| formula | functional | remark | result |
|---|---|---|---|
| 1L-MoTe2 with an a-B0.6Al0.4O1.5 overlayer | ML-r2SCAN with hybrid band edges | a learned potential made the glass; this method failed a lab check | conduction band offset (B0.6Al0.4O1.5 relative to MoTe2) 2.3 eV |
| 1L-WS2 with an a-Hf2Y2O7 overlayer | ML-r2SCAN with hybrid band edges | a learned potential made the glass; this method failed a lab check | conduction band offset (Hf2Y2O7 relative to WS2) 2.7 eV |
| amorphous Tm0.7La0.3O1.5 on GaN | ML-r2SCAN with hybrid band edges | a learned potential made the glass; this method failed a lab check; 4f levels left out | conduction band offset (Tm0.7La0.3O1.5 relative to GaN) 1.6 eV |
| amorphous Al0.6Mg0.4O0.95N0.24 on SiGe3 | ML-r2SCAN with hybrid band edges | a learned potential made the glass; this method failed a lab check | conduction band offset (Al0.6Mg0.4O0.95N0.24 relative to SiGe3) 1.9 eV |
| amorphous Al0.7Ta0.3O1.8 on Si3Ge | ML-r2SCAN with hybrid band edges | a learned potential made the glass; this method failed a lab check | conduction band offset (Al0.7Ta0.3O1.8 relative to Si3Ge) 1.4 eV |
| GaN with an a-Hf0.7Zr0.3O1.45N0.36 overlayer | ML-r2SCAN with hybrid band edges | a learned potential made the glass; this method failed a lab check | conduction band offset (Hf0.7Zr0.3O1.45N0.36 relative to GaN) 1.1 eV |
| SiGe with an a-Si0.8Al0.2O1.38N0.35 overlayer | ML-r2SCAN with hybrid band edges | a learned potential made the glass; this method failed a lab check | conduction band offset (Si0.8Al0.2O1.38N0.35 relative to SiGe) 3.1 eV |
| amorphous Ac2O3 on monolayer WSe2 | ML-r2SCAN with hybrid band edges | a learned potential made the glass; this method failed a lab check | conduction band offset (Ac2O3 relative to WSe2) 2.6 eV |
| amorphous La0.8Nb0.2O1.7 on Si | ML-r2SCAN with hybrid band edges | a learned potential made the glass; this method failed a lab check | conduction band offset (La0.8Nb0.2O1.7 relative to Si) 1.7 eV |
| GaN with an a-Zr0.7Al0.3O1.13N0.48 overlayer | ML-r2SCAN with hybrid band edges | a learned potential made the glass; this method failed a lab check | conduction band offset (Zr0.7Al0.3O1.13N0.48 relative to GaN) 0.9 eV |
| 1L-WSe2 with an a-Al0.8Nd0.2O1.5 overlayer | ML-r2SCAN with hybrid band edges | a learned potential made the glass; this method failed a lab check; 4f levels left out | conduction band offset (Al0.8Nd0.2O1.5 relative to WSe2) 1.9 eV |
| InGaP2 with an a-Hf0.6Ta0.4O2.2 overlayer | ML-r2SCAN with hybrid band edges | a learned potential made the glass; this method failed a lab check | conduction band offset (Hf0.6Ta0.4O2.2 relative to InGaP2) 1.6 eV |
| amorphous Zr3N4 on GaN | ML-r2SCAN with hybrid band edges | a learned potential made the glass; this method failed a lab check | conduction band offset (Zr3N4 relative to GaN) 0.0 eV |
| Si with an a-Hf0.7La0.3O1.85 overlayer | ML-r2SCAN with hybrid band edges | a learned potential made the glass; this method failed a lab check | conduction band offset (Hf0.7La0.3O1.85 relative to Si) 1.7 eV |
| GaN with an a-Tm0.8Si0.2O1.6 overlayer | ML-r2SCAN with hybrid band edges | a learned potential made the glass; this method failed a lab check; 4f levels left out | conduction band offset (Tm0.8Si0.2O1.6 relative to GaN) 2.0 eV |
| GaN with an a-Pr0.7Be0.3O1.35 overlayer | ML-r2SCAN with hybrid band edges | a learned potential made the glass; this method failed a lab check; 4f levels left out | conduction band offset (Pr0.7Be0.3O1.35 relative to GaN) 1.6 eV |
| amorphous Ga0.5Zr0.5O1.5N0.17 on 4H-SiC | ML-r2SCAN with hybrid band edges | a learned potential made the glass; this method failed a lab check | conduction band offset (Ga0.5Zr0.5O1.5N0.17 relative to 4H-SiC) 0.2 eV |
| GaN with an a-Ti2Pr2O7 overlayer | ML-r2SCAN with hybrid band edges | a learned potential made the glass; this method failed a lab check; 4f levels left out | conduction band offset (Ti2Pr2O7 relative to GaN) 1.3 eV |
| amorphous Be0.8Hf0.2O1.2 on In2AsP | ML-r2SCAN with hybrid band edges | a learned potential made the glass; this method failed a lab check | conduction band offset (Be0.8Hf0.2O1.2 relative to In2AsP) 3.8 eV |
| GaN with an a-Be0.8Nb0.2O1.8N0.2 overlayer | ML-r2SCAN with hybrid band edges | a learned potential made the glass; this method failed a lab check | conduction band offset (Be0.8Nb0.2O1.8N0.2 relative to GaN) 1.6 eV |
| 1L-MoSe2 with an a-TaS1.82N0.45 overlayer | ML-r2SCAN with hybrid band edges | a learned potential made the glass; this method failed a lab check | conduction band offset (Ta1S1.82N0.45 relative to MoSe2) 0.5 eV |
| 1L-MoSe2 with an a-Sr0.6Ti0.4O1.4 overlayer | ML-r2SCAN with hybrid band edges | a learned potential made the glass; this method failed a lab check | conduction band offset (Sr0.6Ti0.4O1.4 relative to MoSe2) 3.1 eV |
| In2AsP with an a-Be0.7Y0.3O1.15 overlayer | ML-r2SCAN with hybrid band edges | a learned potential made the glass; this method failed a lab check | conduction band offset (Be0.7Y0.3O1.15 relative to In2AsP) 3.6 eV |
| amorphous BTmO3 on 4H-SiC | ML-r2SCAN with hybrid band edges | a learned potential made the glass; this method failed a lab check; 4f levels left out | conduction band offset (BTmO3 relative to 4H-SiC) 1.4 eV |
| amorphous B0.5Sc0.5O0.91N0.39 on monolayer WS2 | ML-r2SCAN with hybrid band edges | a learned potential made the glass; this method failed a lab check | conduction band offset (B0.5Sc0.5O0.91N0.39 relative to WS2) 2.1 eV |
| 1L-WSe2 with an a-Ta0.8Si0.2O2.06N0.23 overlayer | ML-r2SCAN with hybrid band edges | a learned potential made the glass; this method failed a lab check | conduction band offset (Ta0.8Si0.2O2.06N0.23 relative to WSe2) 0.2 eV |
| 4H-SiC with an a-Al0.9Ho0.1O1.5 overlayer | ML-r2SCAN with hybrid band edges | a learned potential made the glass; this method failed a lab check; 4f levels left out | conduction band offset (Al0.9Ho0.1O1.5 relative to 4H-SiC) 0.9 eV |
| InAs with an a-Ge0.7Hf0.3O2 overlayer | ML-r2SCAN with hybrid band edges | a learned potential made the glass; this method failed a lab check | conduction band offset (Ge0.7Hf0.3O2 relative to InAs) 2.6 eV |
| 1L-MoSe2 with an a-LaTaO4 overlayer | ML-r2SCAN with hybrid band edges | a learned potential made the glass; this method failed a lab check | conduction band offset (LaTaO4 relative to MoSe2) 2.3 eV |
| GaN with an a-Hf0.8Ta0.2O2.1 overlayer | ML-r2SCAN with hybrid band edges | a learned potential made the glass; this method failed a lab check | conduction band offset (Hf0.8Ta0.2O2.1 relative to GaN) 1.7 eV |
| GaN with an a-Ti0.6Tb0.4O1.8 overlayer | ML-r2SCAN with hybrid band edges | a learned potential made the glass; this method failed a lab check; 4f levels left out | conduction band offset (Ti0.6Tb0.4O1.8 relative to GaN) 1.0 eV |
| amorphous Zn0.8Be0.2O1 on GaN | ML-r2SCAN with hybrid band edges | a learned potential made the glass; this method failed a lab check | conduction band offset (Zn0.8Be0.2O1 relative to GaN) -0.1 eV |